Surrogate-model predictions for known or invented materials (not simulated directly).

When Sr3Ir4Si4 [Immm] is calculated with ML-r2SCAN meta-GGA, the plasma energy is 3.24 eV.
We ran ML-r2SCAN+rVV10 with HSE06 band edges on P42/mnm MgF2(110) on I-42d SiO2(101) and found that its VBM of the film relative to the substrate is -1.37 eV.
We ran ML-r2SCAN+rVV10 with HSE06 band edges on the Ti(10-10)/monolayer Sb<sub>2</sub>Te<sub>3</sub> contact (remark: this method failed a lab check) and found that its n-type barrier height is -0.06 eV.
We ran ML-r2SCAN meta-GGA on Si33C31 [Pm] and found that its average electron effective mass is 0.47 m_0.
When the Sr<sub>0.5</sub>Pb<sub>0.5</sub>ZrO<sub>3</sub>/BiScO<sub>3</sub> heterojunction grown on Sr<sub>0.5</sub>Ca<sub>0.5</sub>ZrO<sub>3</sub>(001) is calculated with an ML model of a dielectric-dependent hybrid + spin-orbit coupling (remark: this method failed a lab check), the CBM of the second layer relative to the first layer is -0.82 eV.
We ran ML-r2SCAN meta-GGA on tetragonal SnInCu<sub>2</sub>Ba [No. 129] and found that its predicted band gap E<sub>g</sub> is 0.00 eV.
We ran ML-r2SCAN meta-GGA on the (0001) facet of trigonal In<sub>4</sub>Bi<sub>2</sub>S<sub>9</sub> [No. 165] (from the bulk band edges) and found that its ionisation energy is 5.47 eV.
We ran ML-RPBE on the (100) facet of monoclinic LaAl<sub>2</sub>Se<sub>3</sub> [No. 11] and found that its RPBE E<sub>ad</sub>(CH<sub>3</sub>) is 0.86 eV.